Estimates, from a fitted model

# ML-estimated band gap energy [eV]; ML-estimated Debye temperature θ_D [K]
Ag2In2HfTe6, 0.80 152
Cu₀.₃₂Bi₁.₉₈Cr₀.₀₂Se₃, 0.66 157
CsYGeS4, 3.26 211
CsCe1.88Pr0.12CuSe4, 1.51 186
Zn₂BC₈N₁₃, 5.24 305
K7VS4O16, 2.72 330
CdTe₀.₈S₀.₂, 1.46 163
Rb₂Al₄GeSe₅, 2.21 199
Li0.37Na0.63AsSe2, 1.66 194
KGaGe₃Se₈, 2.27 188
La₂CoN₃, 0.49 374
Cs2Fe0.03Au0.97I5.97, 1.14 97.6
AgAl₀.₈₁Ga₀.₁₉Te₂, 1.98 184
cubic La₀.₉Dy₀.₁O₀.₇H₁.₆ (Fm3̄m, no. 225), 2.91 353
Rb₂ZnGe₃Te₈, 1.08 144
Sb₅ClO₇, 3.10 239